Wherever a method is named below, the value is a machine-learned estimate of what it would give, not a calculation or measurement. Some random noise has been added.

The entry for rock salt-type TaN(001) coated with Ni(001), with a sheet density of 6.2e14 Cl atoms per cm² at the boundary (remark: this method has passed no lab check, and failed one on pairs that react) records the estimated r2SCAN+rVV10 relaxed film-substrate work of separation as 0.90 J/m².
Estimated r2SCAN+rVV10 predicts the relaxed work of separation for W(110) deposited over an amount of C equivalent to 0.83 ML on HfO2(-111) (baddeleyite structure) (remark: this method failed a lab check: a work of adhesion's change between two substrates) to be about 1.3 J/m2.
At the estimated r2SCAN+rVV10 level, the interfacial work of separation for rock salt-type BaO(001) coated with Au(111), with 4.7e14 atoms/cm² of C at the boundary (remark: this method failed a lab check: a work of adhesion's change between two substrates) is 0.8 J/m2.
Estimated film-substrate work of separation (including relaxation, with the impurity remaining on the surface where it is more stable) for a layer of In(101) on a substrate of rock salt-type SrO(001) with Ti at 1.08 monolayer coverage sandwiched between them (remark: not checked against measurements) (estimated r2SCAN): 1.3 J/m².
With estimated r2SCAN, the film-substrate work of separation (including relaxation, with the impurity remaining on the surface where it is more stable) for Au(111)/Nb2O5(111) (B-type pentoxide structure) with Cl impurities at 1.3e15 cm⁻² between film and substrate (remark: not checked against measurements) is about 0.12 J/m².
Within estimated r2SCAN, the work of separation (relaxed, with the impurity staying on whichever surface gives the lower energy) for an overlayer of Ag(111) on scheelite-type CaMoO4(112) with S impurities at 1.2e15 cm⁻² at the buried interface (remark: not checked against measurements) comes to 0.1 J/m2.
If estimated r2SCAN is used for the Pt(111)/rutile-type IrO2(110) interface after the addition of S at 0.42 monolayer coverage (remark: not checked against measurements), the resulting relaxed film-substrate work of separation is 0.59 J/m2.
Method: estimated r2SCAN+rVV10; property: impurity-modified work of separation; structure: an overlayer of In(101) on VC(001) (rock salt structure) with 2.3 atoms of C per square nanometre at the buried interface (remark: this method has passed no lab check, and failed one on pairs that react); value: about 1.10 J/m2.
The relaxed separation work (lower of the values for leaving the impurity on the film or on the substrate) for Nb(110)/HfO2(-111) (baddeleyite structure) with Cr at an areal density of 11.5 nm^-2 between film and substrate (remark: not checked against measurements), according to estimated r2SCAN, is about 1.4 J/m2.
Estimated r2SCAN puts the relaxed separation work for a film of Zr(0001) on Ti-ended aluminium diboride-type TiB2(0001) with 12.6 atoms of C per square nanometre at the interface (remark: not checked against measurements) at 5.1 J/m².
Here the relaxed adhesion energy (work per area to split the interface, minimized over which surface keeps the impurity) for the interface between NiAl(110) and Mo5Si3(101) (W5Si3 structure) containing 5.8e14 F atoms per square centimetre (remark: this method has passed no lab check, and failed one on pairs that react) is given by estimated r2SCAN+rVV10 as 1.4 J/m2.
What does estimated r2SCAN+rVV10 give for the interfacial work of separation of the interface between In(101) and VC(001) (rock salt structure) containing H at a dose of 7.0e14 cm^-2 (remark: this method has passed no lab check, and failed one on pairs that react)? 0.5 J/m2.
Our estimated r2SCAN estimate of the work of separation (relaxed separated slabs minus the joined interface, per unit area, with the impurity on its preferred side) for the Cd(0001)/RhSi(001) (FeSi structure) stack with 1.8e14 atoms/cm² of Cl between the layers (remark: not checked against measurements) is about 1.0 J/m².
The relaxed work of adhesion obtained with estimated r2SCAN+rVV10 for a layer of Be(0001) on a substrate of Ti-ended aluminium diboride-type TiB2(0001) with 1.6 S atoms per square nanometre sandwiched between them (remark: this method has passed no lab check, and failed one on pairs that react) is 3.1 J/m2.
The entry for Ag(001) on wurtzite-type ZnO(10-10) with 4.0e14 B atoms per square centimetre between them (remark: this method failed a lab check: a work of adhesion's change between two substrates) records the estimated r2SCAN+rVV10 relaxed separation energy per unit area as 1.5 J/m2.
For the Ag(111)/ZrO2(-111) (baddeleyite structure) junction incorporating 6.0 atoms of O per square nanometre (remark: this method failed a lab check: a work of adhesion's change between two substrates), the estimated r2SCAN+rVV10 work of separation (relaxed, with the impurity staying on whichever surface gives the lower energy) is 1.4 J/m2.
In this work, the relaxed interfacial work of separation for the Ag(111)/Fe2P-type Pd2Si(10-11) interface after the addition of 7.0e14 Cl atoms per square centimetre (remark: not checked against measurements) at the estimated r2SCAN level is 0.46 J/m2.
Entry for Sn(100) on 4H-type SiC(11-20) with S impurities at 1.0e15 cm⁻² where the two meet (remark: this method failed its lab check): estimated r2SCAN+rVV10 work of separation = 0.48 J/m².
